Machine-learning estimates (not calculations):

rhombohedral Er1 O2 Rb4 S6 Sm3 (space group R-3m) / ML-r²SCAN+rVV10 / max. phononic bandgap width: 51 cm-1
orthorhombic Ga2 O2 Sr1 Te2 (space group Cccm) / ML-r²SCAN+rVV10 / max. phononic bandgap width: 155 cm-1
Th3Cl4 (space group I-43d) / ML-r²SCAN+rVV10 / max. phononic bandgap width: 19 cm-1
orthorhombic F2 Mg1 O3 W1 (space group Cmcm) / ML-r²SCAN+U / max. phononic bandgap width: 141 cm-1
tetragonal Ga2 Nb3 (space group P4/mbm) / ML-r2SCAN meta-GGA / max. phononic bandgap width: 10 cm-1
hexagonal Ag1 La1 O4 Se1 W1 (space group P-6m2) / ML-r2SCAN meta-GGA / max. phononic bandgap width: 168 cm-1
CdAl2SeS3 (space group P-1) / ML-r2SCAN meta-GGA / max. phononic bandgap width: 33 cm-1
MgIn2Se2S2 (space group R-3m) / ML-r²SCAN+rVV10 / max. phononic bandgap width: 38 cm-1
KRbZnF4 (space group P63) / ML-r2SCAN meta-GGA / max. phononic bandgap width: 109 cm-1
triclinic Ba2 O12 Pb2 S1 Te1 (space group P-1) / ML-r2SCAN meta-GGA / max. phononic bandgap width: 122 cm-1
Bi3InCrS7 (space group P1) / ML-r2SCAN meta-GGA / max. phononic bandgap width: 14 cm-1
orthorhombic Gd1 Li1 O2 (space group Pnma) / ML-r2SCAN meta-GGA / max. phononic bandgap width: 16 cm-1
monoclinic As1 Ga3 Se2 Te1 (space group Cm) / ML-r2SCAN meta-GGA / max. phononic bandgap width: 9 cm-1
trigonal Cr1 O6 Sb1 Th1 (space group P-31c) / ML-r²SCAN+U / max. phononic bandgap width: 34 cm-1
orthorhombic Mg2 Ni1 O3 (space group Immm) / ML-r2SCAN meta-GGA / max. phononic bandgap width: 0 cm-1
tetragonal F2 Hf5 O9 (space group P4/mmm) / ML-r2SCAN meta-GGA / max. phononic bandgap width: 6 cm-1
trigonal Ba1 I1 O6 Sc1 (space group P312) / ML-r2SCAN meta-GGA / max. phononic bandgap width: 64 cm-1
orthorhombic Hg3 Mg9 S4 Te8 (space group Pmn21) / ML-r²SCAN+rVV10 / max. phononic bandgap width: 33 cm-1
RhTeCl (space group C2/m) / ML-r²SCAN+rVV10 / max. phononic bandgap width: 6 cm-1
hexagonal Be1 Na6 S4 (space group P63mc) / ML-r2SCAN meta-GGA / max. phononic bandgap width: 108 cm-1
monoclinic Ba3 Pd1 S5 Sr3 (space group C2/c) / ML-r²SCAN+rVV10 / max. phononic bandgap width: 6 cm-1
tetragonal Au1 Fe1 Te4 Zn2 (space group I-42m) / ML-r²SCAN+rVV10 / max. phononic bandgap width: 24 cm-1
monoclinic Cu1 O2 (space group P21/c) / ML-r²SCAN+U / max. phononic bandgap width: 316 cm-1
cubic Ga1 Mo3 (space group Pm-3n) / ML-r2SCAN meta-GGA / max. phononic bandgap width: 0 cm-1
monoclinic Ni1 O2 (space group C2/m) / ML-r²SCAN+U+rVV10 / max. phononic bandgap width: 25 cm-1
orthorhombic O5 Pd1 Ru1 Y1 (space group Pnnm) / ML-r2SCAN meta-GGA / max. phononic bandgap width: 13 cm-1
tetragonal Ba6 Nb4 O15 Sc2 Si1 (space group P4/mmm) / ML-r2SCAN meta-GGA / max. phononic bandgap width: 30 cm-1
orthorhombic H2 Na2 O7 P2 (space group Fddd) / ML-r2SCAN meta-GGA / max. phononic bandgap width: 1067 cm-1
orthorhombic Mn3 Rh1 (space group Cmcm) / ML-r2SCAN meta-GGA / max. phononic bandgap width: 0 cm-1
trigonal Ga1 Hf1 O6 Sb1 (space group P-31c) / ML-r2SCAN meta-GGA / max. phononic bandgap width: 22 cm-1
monoclinic Be1 Mg2 Nb2 O8 (space group C2/c) / ML-r²SCAN+U / max. phononic bandgap width: 9 cm-1
MnSnV2O8 (space group Cmmm) / ML-r²SCAN+U / max. phononic bandgap width: 0 cm-1